ML estimates for known or invented materials (not simulated directly).

We ran ML-r²SCAN with HSE06's shift on a-B₂₃.₁Si₁₁.₄Al₂.₃Ca₁.₁O₆₂ (remark: a learned potential made the glass; this method failed a lab check) and found that its estimated band gap energy by the Tauc method is 7.7 eV.

We ran ML-r2SCAN on a (211)-oriented surface of cubic Au₃Cu₄PbO₁₂ (Im-3) and found that its surface formation energy is 1.1 J/m².